Machine-learning estimates, not calculations

| crystal | theory | remark | W_sep [J/m2] |
|---|---|---|---|
| SrF2(110) on a PbZrO3(001) substrate | surrogate r²SCAN+rVV10 | - | 1.06 |
| interface between Bi(0001) and SnO2-terminated BaSnO3(001) (cubic perovskite type) | surrogate r²SCAN+rVV10 | this method failed a lab check: a work of adhesion's change between two substrates | 0.7 |
| ZrRu(110) on a LaScO3(100) substrate | surrogate r²SCAN+rVV10 | this method failed a lab check: work of separation | 2.2 |
| MoC(10-10) on a PtP2(100) substrate | surrogate r²SCAN+rVV10 | this method failed a lab check: work of separation | 3.41 |